Estimates for ideal, clean interfaces

Compound & Functional & Remark & Ideal work of separation (W_sep) [J m-2] \\
\hline
orthorhombic BaB2Se6(001) on top of cubic Li2Te(110) & estimated r2SCAN+rVV10 & - & 0.3 \\
orthorhombic Ti6Ge5(010) on top of tetragonal Ga2Te5(101) & estimated r2SCAN+rVV10 & this method failed a lab check: work of separation & 1.7 \\
hexagonal NbAu2(10-10) on top of hexagonal ScTe(10-11) & estimated r2SCAN+rVV10 & - & 2.6 \\
tetragonal Nb3Si2(100) on top of tetragonal Nb4O5(100) & estimated r2SCAN+rVV10 & - & 3.7 \\